SiAsSe (C2/m, #12) | ML-r²SCAN+rVV10 | estimated logarithmic volume derivative of the minimum direct bandgap: 1.11 eV
MgCrSiRh3O9 (P4/mmm, #123) | ML-r2SCAN | estimated logarithmic volume derivative of the minimum direct bandgap: -2.80 eV
strontium oxide SrO2 (Immm, #71) | ML-r2SCAN | estimated logarithmic volume derivative of the minimum direct bandgap: -1.15 eV
Co3PtSOF8 (P-1, #2) | ML-r²SCAN+U+rVV10 | estimated logarithmic volume derivative of the minimum direct bandgap: 0.48 eV
magnesium tantalum vanadium oxide Mg2Ta2V2O9 (P-3c1, #165) | ML-r2SCAN | estimated logarithmic volume derivative of the minimum direct bandgap: 2.69 eV
C6H2LiN3O7 (P21/m, #11) | ML-r²SCAN+rVV10 | estimated logarithmic volume derivative of the minimum direct bandgap: 0.86 eV
Sr2GeO4 (P21/m, #11) | ML-r2SCAN | estimated logarithmic volume derivative of the minimum direct bandgap: -4.07 eV
LiMnO(AsO4) (P-1, #2) | ML-r²SCAN+U | estimated logarithmic volume derivative of the minimum direct bandgap: -4.07 eV
MnSO2F (P21/m, #11) | ML-r2SCAN | estimated logarithmic volume derivative of the minimum direct bandgap: 1.57 eV
Rb7HfMg7Ag2F35 (R3) | ML-r2SCAN | estimated logarithmic volume derivative of the minimum direct bandgap: -0.58 eV
ZnMnTeS6 (P-31c, #163) | ML-r²SCAN+U | estimated logarithmic volume derivative of the minimum direct bandgap: 1.00 eV
La3CuSiSe7 (P63, #173) | ML-r²SCAN+rVV10 | estimated logarithmic volume derivative of the minimum direct bandgap: 0.84 eV
C2H2KN5O2 (P21/c, #14) | ML-r2SCAN | estimated logarithmic volume derivative of the minimum direct bandgap: 0.85 eV
Nd4Y3Br9O33 (P21, #4) | ML-r²SCAN+rVV10 (remark: 4f levels left out) | estimated logarithmic volume derivative of the minimum direct bandgap: 0.62 eV
Al2SiO4(OH)2 (C2/c, #15) | ML-r2SCAN | estimated logarithmic volume derivative of the minimum direct bandgap: -8.21 eV
VO(PO4) (C2/m, #12) | ML-r²SCAN+rVV10 | estimated logarithmic volume derivative of the minimum direct bandgap: -0.84 eV
CsLiBaP2O7 (P21/c) | ML-r2SCAN | estimated logarithmic volume derivative of the minimum direct bandgap: -4.79 eV
CoV6O5F19 (P1) | ML-r²SCAN+U+rVV10 | estimated logarithmic volume derivative of the minimum direct bandgap: 0.31 eV
Ag(C8H6ON4S)(AsI6) (Cm, #8) | ML-r²SCAN+rVV10 | estimated logarithmic volume derivative of the minimum direct bandgap: 0.61 eV
Rb2PrCl5 (Pnma) | ML-r²SCAN+rVV10 (remark: 4f levels left out) | estimated logarithmic volume derivative of the minimum direct bandgap: 0.64 eV
barium vanadium oxide BaV2O6 (P-31m, #162) | ML-r2SCAN | estimated logarithmic volume derivative of the minimum direct bandgap: -0.39 eV
thallium silver scandium telluride TlAgSc2Te4 (Cmcm, #63) | ML-r2SCAN | estimated logarithmic volume derivative of the minimum direct bandgap: 2.28 eV
Li2NdAgOTeS (Pmmn, #59) | ML-r²SCAN+rVV10 (remark: 4f levels left out) | estimated logarithmic volume derivative of the minimum direct bandgap: -0.63 eV
actinium manganese tantalum oxide Ac2MnTaO6 (I4/mmm, #139) | ML-r²SCAN+U | estimated logarithmic volume derivative of the minimum direct bandgap: 3.67 eV
C6H16Br4Cu2Ag2 (P21/c, #14) | ML-r²SCAN+rVV10 | estimated logarithmic volume derivative of the minimum direct bandgap: -0.91 eV
Ho2(SO4)3 (Pbcn, #60) | ML-r²SCAN+rVV10 (remark: 4f levels left out) | estimated logarithmic volume derivative of the minimum direct bandgap: -3.37 eV
zinc iron nickel fluoride ZnFeNi3F10 (P-42m, #111) | ML-r²SCAN+U+rVV10 | estimated logarithmic volume derivative of the minimum direct bandgap: -0.41 eV
Cs3V2Br9 (P63/mmc) | ML-r²SCAN+U+rVV10 | estimated logarithmic volume derivative of the minimum direct bandgap: 0.87 eV
LaAgTeSe (R-3m, #166) | ML-r²SCAN+rVV10 | estimated logarithmic volume derivative of the minimum direct bandgap: -0.61 eV
NaIn6Pb3Au31S28 (Pc) | ML-r2SCAN | estimated logarithmic volume derivative of the minimum direct bandgap: 0.71 eV
AgGe2YS4 (I-42m, #121) | ML-r2SCAN | estimated logarithmic volume derivative of the minimum direct bandgap: 2.35 eV